Cr2TiSe4 [Cm] was studied in ML-r²SCAN, where its bulk modulus equals 65 GPa.

Within an ML model of a dielectric-dependent hybrid with spin–orbit coupling, the Na0.5K0.5TaO3/BiScO3 interface, pseudomorphic on Ba0.5Pb0.5SnO3(001) (remark: this method failed a lab check) is found to have a hole barrier from the first layer into the second of -0.5 eV.

Within ML-r²SCAN, a (210) slab of Nb6 Pt1 Zn1 [Pm-3, #200] is found to have a work function of 4.1 eV.

A (100) slab of K1 Nb1 O30 V9 Y3 [P21/m, #11] was studied in ML-r²SCAN, where its ionization potential equals 7.7 eV.

Within ML-r2SCAN with hybrid band edges, Sr0.6Zr0.4O1.4 on top of 4H-SiC (remark: a learned potential made the glass; this method failed a lab check) is found to have an electron barrier of -0.1 eV.

Within ML-r²SCAN, AlGaN2(000-1) contacted by CoAs is found to have an interface energy of 2.1 J/m².

Within ML-r2SCAN+U, F11 Li1 O1 V4 [P1, #1] (T = 300 K) is found to have an isotopically pure lattice thermal conductivity of 5 W/(m K).

Within ML-r2SCAN with HSE06 band edges, Ge(100) contacted by Co (remark: this method failed a lab check) is found to have an electron barrier of 0.6 eV.

Pb(111) on La2O3(0001) (A-type sesquioxide structure) was studied in ML-r2SCAN+rVV10 with HSE06 band edges, where its electron barrier equals 2.2 eV.

B8 Mg1 Rb6 [Fmm2, #42] was studied in ML-HSE, where its formation energy equals 0.1 eV per atom.

Within ML-r²SCAN, a (310) slab of Ge4 Th3 Ti2 [C2/m, #12] is found to have a work function of 3.5 eV.

Within ML-r²SCAN, an isolated Ir solute atom in niobium (Nb) [Im-3m, #229] is found to have a heat of solution from its element of -1.8 eV.

Ge2 Hf4 Mg2 Sr1 Te10 [P1, #1] was studied in ML-r2SCAN+rVV10, where its shear modulus equals 27 GPa.

Within ML-r2SCAN with HSE06 band edges, O-terminated diamond(110) contacted by ZrIr3 (remark: this method failed a lab check) is found to have an electron barrier of 3.6 eV.

An interstitial hydrogen atom in alpha-bismuth niobate was studied in an ML model of the study of a defect (r2SCAN, against HSE06's band edges) (remark: further charges may be stable), where its defect's formation energy in mid-gap, under the growth that favours it equals 0.0 eV.

Hf3Pd4Bi2Sb2 [I-42m] was studied in ML-r²SCAN, where its hole mass equals 0.5 m_e.